Learned estimates of DFT results for known or invented materials (not first-principles results).

La2HfN3 in P-3m1 was studied in ML-PBEsol, where its shear modulus equals 102 GPa.